README: all listed values are machine-learned estimates of what the stated method would give and should not be cited as calculations or measurements. Some random noise has been added.

For the Eb for neutral pair from neutral constituents (energy cost of separating the pair) of a N_O-Hf_La pair in rhombohedral LaAlO₃, estimated HSE06 yields 3.6 eV.
For the complex formed by Ti substituting for La and Ti substituting for Al (Ti_La–Ti_Al) in rhombohedral LaAlO3 (R-3c, No. 167), the estimated HSE06 binding energy (positive if they attract) (between neutral defects) is 0.4 eV.
Modelling Bi on Sr's site next to Te on O's site in tetragonal SrTiO3 (I4/mcm) with estimated HSE06, one finds that the binding energy (positive if they attract) (between neutral defects) is 0.3 eV.
Next is Cl_Se–Co_i in zinc blende ZnSe (F-43m, no. 216), where estimated HSE06 puts the binding energy of the complex for neutral pair from neutral constituents (positive if bound) at 0.4 eV.
Question: For a pair made of Ru replacing W and Pd replacing W in tungstenite (tungsten disulphide) (P6₃/mmc, no. 194), what is the binding energy (positive if they attract) (between neutral defects) in estimated HSE06? Answer: about 1.1 eV.
What does estimated HSE06 give for the binding energy (positive if they attract) (between neutral defects) of the Hf_In–Au_i center in cubic In2O3? 0.6 eV.
The entry for Co on In's site next to interstitial Sc in CuAu-I ordered InGaAs2 (P-4m2, an ordered alloy) records the estimated HSE06 binding energy (positive if they attract) (between neutral defects) as 1.3 eV.
Estimated HSE06 binding energy (positive if they attract) (between neutral defects) for an Al interstitial defect complexed with a Mo interstitial defect (Al_i–Mo_i) in 3C-carborundum: 2.3 eV.
The table lists the estimated HSE06 E_b (positive = bound) for neutral defects for a scandium–titanium defect pair (Sc_In–Ti_In) in bixbyite diindium trioxide as 0.6 eV.
[estimated HSE06] The binding energy (positive if they attract) (between neutral defects) for C on Ti's site next to Ru on Sr's site in tetragonal SrTiO3 (I4/mcm) is 1.1 eV.
For the Si_O–Mg_Ge complex in α-quartz GeO₂, estimated HSE06 gives the binding energy (positive if they attract) (between neutral defects) as about 7.8 eV.
Estimated HSE06 predicts the association energy (neutral pair from neutral constituents, isolated defects minus complex) for the H-Sc pair (H_O–Sc_i) in beta-gallium oxide to be -0.1 eV.
